All values below are estimates from a machine-learned model of what the named method would give, not calculations or measurements. Some random noise has been added.

For the film-substrate work of separation (including relaxation, with the impurity remaining on the surface where it is more stable) of a film of Mo(110) on CaO(110) (rock salt structure) with an amount of Cl equivalent to 2/3 ML at the interface (remark: not checked against measurements), ML-r2SCAN yields 0.3 J/m².
Within ML-r2SCAN+rVV10, the relaxed separation work for a layer of Pd(111) on a substrate of tungsten carbide-type MoC(10-10) with 4.9e14 atoms/cm² of B sandwiched between them (remark: this method has passed no lab check, and failed one on pairs that react) comes to 3.1 J/m².
Based on ML-r2SCAN+rVV10, the work of separation for the Ag(001)/B-type pentoxide-type Nb2O5(111) stack with S at 11.9 atoms per nm² between the layers (remark: this method failed a lab check: a work of adhesion's change between two substrates) is estimated at 0.15 J/m².
Checked the ML-r2SCAN relaxed adhesion energy (work per area to split the interface, minimized over which surface keeps the impurity) for an overlayer of Bi(0001) on Ta-ended aluminium diboride-type TaB2(0001) with 9.7e14 atoms/cm² of S at the buried interface (remark: not checked against measurements) and got about 0.0 J/m2.
ML-r2SCAN film-substrate work of separation (including relaxation, with the impurity remaining on the surface where it is more stable) for the Au(001)/ZrSiO4(101) (zircon structure) stack with 10.2 atoms of F per square nanometre between the layers (remark: not checked against measurements): 1.33 J/m2.
Property: interfacial work of separation (both surfaces relaxed, impurity retained by the one that binds it more strongly); system: Au(111) on Ta2Si(112) (CuAl2 structure) with H at 0.83 monolayer coverage trapped beneath the film (remark: not checked against measurements); ML-r2SCAN value: 1.2 J/m².
Applied to the Ni(001)-on-rock salt-type SrO(001) interface carrying O impurities at 5.7e14 cm⁻² (remark: this method failed a lab check: a work of adhesion's change between two substrates), ML-r2SCAN+rVV10 gives the relaxed work of separation as 0.7 J/m2.
Our ML-r2SCAN estimate of the work of separation (relaxed separated slabs minus the joined interface, per unit area, with the impurity on its preferred side) for the Cu(111)/Ga2O3(100) (β-gallia structure) stack with 7.6e14 Si atoms per square centimetre between the layers (remark: not checked against measurements) is 0.32 J/m².
Within the ML-r2SCAN approximation, the impurity-modified work of separation for Mg(0001) in contact with Mo2C(111) (ζ-Fe2N structure) across an interface containing 4.1 atoms of B per square nanometre (remark: not checked against measurements) takes the value about 2.56 J/m2.
Turning to the Os(0001)/B-type pentoxide-type Nb2O5(111) boundary decorated with Cl at 11.9 atoms per nm² (remark: this method failed a lab check: a work of adhesion's change between two substrates), the ML-r2SCAN+rVV10 film-substrate work of separation (including relaxation, with the impurity remaining on the surface where it is more stable) amounts to 0.65 J/m2.
According to ML-r2SCAN+rVV10, the separation energy per unit area (after relaxation, impurity kept on the side that minimizes the energy) for Cr(110) deposited over B impurities at 2.7e14 cm⁻² on Ta-ended TaN(0001) (tungsten carbide structure) (remark: this method has passed no lab check, and failed one on pairs that react) equals 5.2 J/m2.
If you need the impurity-modified work of separation for the interface between In(101) and La-ended X1 oxyorthosilicate-type La2SiO5(010) containing 8.9 Mg atoms per square nanometre (remark: this method failed a lab check: a work of adhesion's change between two substrates), ML-r2SCAN+rVV10 gives 1.1 J/m2.
For the relaxed work of adhesion of an interface holding an amount of B equivalent to 0.28 ML between Be(0001) and aluminium diboride-type YB2(10-11) (remark: not checked against measurements), ML-r2SCAN yields 2.0 J/m².
The ML-r2SCAN data give the relaxed interfacial work of separation for N-ended Ti3AlN(001) (antiperovskite structure) coated with Cr(110), with Cl at an areal density of 9.9 nm^-2 at the boundary (remark: not checked against measurements) as 0.6 J/m².
System: a film of Cu3Au(111) on rutile-type IrO2(110) with S at a coverage of 0.60 ML at the interface (remark: not checked against measurements); functional: ML-r2SCAN; relaxed adhesion energy (work per area to split the interface, minimized over which surface keeps the impurity): 0.96 J/m².
Going by ML-r2SCAN, the work of separation after relaxation for the Cu(111)-on-TaSi2(0001) (C40 structure) interface carrying C at a dose of 1.4e15 cm^-2 (remark: not checked against measurements) should be about 1.96 J/m².
In the case of the Ag(111)/calcium hexaboride-type YB6(111) boundary decorated with 1.2e15 atoms/cm² of P (remark: this method has passed no lab check, and failed one on pairs that react), the relaxed film-substrate work of separation from ML-r2SCAN+rVV10 is 1.0 J/m2.
